| Crystal | Space group | Case | Functional | Remark | Result |
|---|---|---|---|---|---|
| Cs2H7P3O9 | P-1 | (010) surface, from the bulk band edges | ML-DFT (r2SCAN) | - | ionisation energy 7.0 eV |
| Ag(111) on V2C(111) (ζ-Fe2N structure) | - | - | ML-r²SCAN+rVV10 | this method failed a lab check | separation work 2.3 J/m^2 |
| rhombohedral NbPdBe7 | R-3m | interchange of one Pd atom and one Nb atom, charge: 0 | ML-DFT (r2SCAN) | - | formation energy of a close antisite pair 1.8 eV |
| monolayer HfS2 on NiTe2 | - | - | ML-r²SCAN+rVV10 with HSE06 band edges | this method failed a lab check | n-type Schottky barrier height 0.3 eV |
| melt-quenched amorphous As13Al14Te53Se20 | - | - | ML-r²SCAN+D3 | a learned potential made the glass | formation energy per atom (ΔEf) -0.1 eV per atom |
| monoclinic BP4Se3Br3 | P21/m | - | ML-r²SCAN+rVV10 | - | bulk modulus B 13 GPa |
| melt-quenched amorphous Sb14As10Si6S60Se10 | - | - | an ML model of a learned potential | - | mass per unit volume 3.2 g cm⁻³ |
| amorphous Al2O3/Os3Sn interface, interfacial oxygen 2 nm⁻² | - | - | ML-DFT (r2SCAN) | a learned potential made the glass; this method failed a lab check | metal gate effective work function 4.8 eV |